Surrogate-model predictions for real and hypothetical materials (not calculations).

ML-r²SCAN+U+rVV10 predicts that Sr2CuBiO6 (P21/c) has a bulk modulus of 107 GPa.
ML-r2SCAN gives Al2Mg2Po3S2 (Cm) a bulk modulus of 30.7 GPa.